Estimated by a model fitted to DFT

At the estimated HSE06 level, a nearest-neighbor pair of S in place of one O atom and a Ca_Si substitution in α-quartz SiO2 in P3221 shows a charge-conserving binding energy for Ca_Si(+1) + S_O(+1) → Ca_Si–S_O(+2) of 5.43 eV.
At the surrogate HSE06 level, Sb in place of one Zn atom beside a Ca_Zn substitution in wurtzite ZnO in P63mc shows a binding energy (attraction positive) for Ca_Zn(0) + Sb_Zn(+1) → Ca_Zn–Sb_Zn(+1) of 0.11 eV.
At the estimated HSE06 level, the nearest-neighbour pair of Pd occupying one Si site and a single B atom replacing C in 3C-SiC in F-43m shows a binding energy when E_F lies at the conduction band's bottom of -0.39 eV.
According to surrogate HSE06, a complex of aluminum on the hafnium site and a copper atom at an interstitial site in monoclinic HfO2 (remark: shallow levels aren't counted) has an energy of the 0/-2 transition above the valence band top of 5.15 eV.
At the ML-estimated HSE06 level, a complex of substitutional Al on the Ti sublattice and Zn replacing a Sr atom in tetragonal SrTiO3 shows a binding energy (positive if they attract) (Al_Ti(0) + Zn_Sr(+1) → Al_Ti–Zn_Sr(+1)) of 0.32 eV.
At the surrogate HSE06 level, interstitial F next to interstitial Li in C in Fd-3m shows a binding energy of the pair in charge state 0 of 2.02 eV.
According to estimated r2SCAN, vacancy-assisted Sn on Si sites (with V_Si) in fluorite-type CoSi2 has a migration barrier of 2.12 eV.
At the ML-predicted HSE06 level, the nearest-neighbour configuration of Fe at an interstitial site and a single Mn atom replacing Hf in HfZrO4 in Pc (an ordered alloy) shows a binding energy (positive if they attract) (Mn_Hf(+1) + Fe_i(+4) → Mn_Hf–Fe_i(+5)) of -0.02 eV.
According to ML-estimated r2SCAN, Sn on the Ge site paired with a Ge vacancy, q = +2 in Ge in Fd-3m (diamond-cubic) has a long-range migration barrier of 1.39 eV.
At the ML-predicted HSE06 level, Mn_i in charge state +1 in Sc2O3 (bixbyite) shows a diffusion barrier of 1.01 eV.
According to ML-estimated r2SCAN, Cr migration by the interstitial mechanism in InGaAs2 in P-4m2 (ordered zinc-blende, charge +2) has a migration barrier of 0.6 eV.
At the ML-estimated HSE06 level, calcium substituting for aluminum paired with lutetium on the aluminum site in α-Al2O3 shows a binding energy (positive if they attract) (between neutral defects) of 0.28 eV.